At the ML-r2SCAN+rVV10 level, Er6CoTe2 (Amm2) (remark: 4f levels left out) shows a predicted energy band gap of 0.00 eV. According to ML-r2SCAN+rVV10, Al3ZnTe (P2/m, #10) has a predicted energy band gap of 0.00 eV. At the ML-r2SCAN+rVV10 level, Sb2SiS5 (Cc) shows a predicted energy band gap of 2.02 eV. According to ML-r2SCAN+rVV10, H24C34S3O6 (C2/c, #15) has a predicted energy band gap of 2.04 eV. At the ML-DFT (r2SCAN) level, Zn3RuSi2 (Pmc21, #26) shows a predicted energy band gap of 0.00 eV. At the ML-DFT (r2SCAN) level, HgSbO2 (P-31m, #162) shows a predicted energy band gap of 0.00 eV. At the ML-DFT (r2SCAN) level, Sr2RhGa4Sn2 (I4/mmm, #139) shows a predicted energy band gap of 0.00 eV. According to ML-DFT (r2SCAN), Ca4PdAu (C2/c, #15) has a predicted energy band gap of 0.00 eV. At the ML-DFT (r2SCAN) level, LiCaI3 (R3c, #161) shows a predicted energy band gap of 4.57 eV. At the ML-r2SCAN+rVV10 level, KSnScTe3 (P3m1) shows a predicted energy band gap of 0.94 eV. At the ML-DFT (r2SCAN) level, Y5HfZr2Pd3 (C2/c, #15) shows a predicted energy band gap of 0.00 eV. According to ML-r2SCAN+rVV10, Al2Si6AgSbTe11 (I4/mmm, #139) has a predicted energy band gap of 0.00 eV.